Output of a DFT surrogate for known or invented materials (not simulated directly)

1. manganese monoboride (I4_1/amd, No. 141): ML-r2SCAN meta-GGA plasmonic quality −ε1/ε2 at 633 nm 0.04
2. Zr5Sc2O13 (P-1, No. 2): ML-r2SCAN+U vibrational free energy (200 K) 60.8 meV/atom
3. B2PAu2O8 (P4_1, No. 76): ML-r2SCAN shifted to the HSE06 gap direct absorption at 589 nm 6.4 per μm
4. Al2LiNaSe4 (I-4, No. 82): ML-r2SCAN meta-GGA r2SCAN gap without the coupling 3.50 eV
5. Th2RuB10 (Pbam): ML-r2SCAN meta-GGA reflectance (450 nm) 38.1 %
6. MnNa2KO2 (I4/mmm, No. 139): ML-r2SCAN shifted to the HSE06 gap predicted onset above band gap 0.256 eV
7. BiIn2Ba8 (C2/m, No. 12): ML-r2SCAN meta-GGA absorption of a small sphere in water (400 to 700 nm) 24.8 μm²/μm³
8. La2ZnNb (I-4m2, No. 119): ML-r2SCAN meta-GGA absorption of a small sphere in water (700 to 1350 nm) 3.92 μm²/μm³
9. Pd8Ta5Hf5C12 (C2/m, No. 12): ML-r2SCAN meta-GGA least unscreened plasma energy over polarisations 1.75 eV
10. Cu2Y4TeSb8 (I-42m, No. 121): ML-r2SCAN meta-GGA resistivity times mean free path along worst axis 101 ×10⁻¹⁶ Ω m²
11. Cmcm ZrSi2(010) on Pna21 ZnSiN2(010): ML-r2SCAN+rVV10 with HSE06 band edges (remark: this method failed a lab check) hole barrier 2.91 eV
12. MnSiO4 (Cmmm, No. 65), gallium incorporated on the manganese sublattice (Ga(Mn)): ML-r2SCAN, against HSE06's band edges defect's deepest level, from the nearer band edge 0.51 eV